{"compound": "GdSb(100) on top of Ge2OAs2(100) [Cmc21]", "method": "ML-r²SCAN+rVV10", "remark": "this method failed a lab check", "separation work [J/m²]": 1.03}
{"compound": "ScTaO4(010) on top of Ta4AlC3(0001)", "method": "ML-r²SCAN+rVV10", "remark": "this method failed a lab check", "separation work [J/m²]": 2.26}
{"compound": "I41/amd YSi2(001) on Im-3m Cr(111)", "method": "ML-r²SCAN+rVV10", "remark": "this method failed a lab check", "separation work [J/m²]": 3.86}
{"compound": "Cu2ZnSiTe4(001) on top of BaO(100)", "method": "ML-r²SCAN+rVV10", "remark": "this method failed a lab check", "separation work [J/m²]": 0.78}
{"compound": "NbB(010) on top of TiN(100)", "method": "ML-r²SCAN+rVV10", "remark": "this method failed a lab check", "separation work [J/m²]": 3.15}
{"compound": "CuInS2(110) on top of Pt6Si5(001)", "method": "ML-r²SCAN+rVV10", "remark": "this method failed a lab check", "separation work [J/m²]": 1.61}
{"compound": "Fm-3m NaBr(100) on Fm-3m ZrN(100)", "method": "ML-r²SCAN+rVV10", "remark": "this method failed a lab check", "separation work [J/m²]": 0.51}
{"compound": "Cu2CdGeTe4(001) on top of TaAs(001)", "method": "ML-r²SCAN+rVV10", "remark": "this method failed a lab check", "separation work [J/m²]": 2.81}